Machine-learning estimates, not calculations

P4/mmm Sr2Nb5O9(001) on R-3m RbErS2(0001) by estimated r²SCAN+rVV10 (remark: this method failed a lab check: work of separation) -> work per unit area to separate the interface into two free surfaces 0.38 J/m²
aluminum(001)/titanium carbide (110) by estimated r²SCAN+rVV10 (remark: this method has passed no lab check, and failed one on pairs that react) -> reversible work per unit area to separate the interface into two free surfaces 3.73 J/m²
niobium digermanide (10-10)/titanium monosilicide (210) stack by estimated r²SCAN+rVV10 -> work per unit area to separate the interface into two free surfaces 2.62 J/m²
R-3c InF3(01-12) on I4/mmm KAgO(101) by estimated r²SCAN+rVV10 -> work per unit area to separate the interface into two free surfaces 0.56 J/m²
Pm-3m LaZn(110) on Fm-3m InTe(100) by estimated r²SCAN+rVV10 -> work per unit area to separate the interface into two free surfaces 1.49 J/m²
niobium diselenide (0001)/PtIn2(110) stack by estimated r²SCAN+rVV10 -> work per unit area to separate the interface into two free surfaces 1.03 J/m²
TaRu(111)/LaNi2(111) stack by estimated r²SCAN+rVV10 -> work per unit area to separate the interface into two free surfaces 3.29 J/m²
Fm-3m Au(100) on Pbcn CaB2O4(001) by estimated r²SCAN+rVV10 (remark: this method failed a lab check: work of separation) -> work per unit area to separate the interface into two free surfaces 0.53 J/m²
CuScS2(11-20)/magnesium heptaboride (011) stack by estimated r²SCAN+rVV10 -> work per unit area to separate the interface into two free surfaces 1.86 J/m²
body-centered cubic tungsten(110)/silver gallium telluride (110) stack by estimated r²SCAN+rVV10 (remark: this method failed a lab check: work of separation) -> work per unit area to separate the interface into two free surfaces 2.14 J/m²
Y3Ge5(001)/aluminum(100) stack by estimated r²SCAN+rVV10 -> work per unit area to separate the interface into two free surfaces 2.05 J/m²
Im-3m Ta(100) on Pm-3m LaAlO3(100) by estimated r²SCAN+rVV10 (remark: this method failed a lab check: work of separation) -> work per unit area to separate the interface into two free surfaces 2.08 J/m²
lithium bromide (100)/calcium zirconate (100) stack by estimated r²SCAN+rVV10 -> work per unit area to separate the interface into two free surfaces 0.63 J/m²
yttrium monosilicide (010)/cubic lead titanate (110) stack by estimated r²SCAN+rVV10 (remark: this method failed a lab check: work of separation) -> work per unit area to separate the interface into two free surfaces 1.99 J/m²
P6/mmm NbB2(10-11) on I41/a CaZnF4(112) by estimated r²SCAN+rVV10 (remark: this method failed a lab check: work of separation) -> work per unit area to separate the interface into two free surfaces 0.99 J/m²
P6222 TaGe2(10-11) on P21/c MoO2(100) by estimated r²SCAN+rVV10 -> work per unit area to separate the interface into two free surfaces 1.6 J/m²